Neural-network predictions for materials that may not exist (not first-principles results).

monolayer antimonene on Ru(10-10)
functional: ML-r2SCAN+rVV10
work per unit area to rigidly separate the interface: 3.65 J/m^2

monolayer SnSe on Ir(100)
functional: ML-r2SCAN+rVV10
work per unit area to rigidly separate the interface: 2.93 J/m^2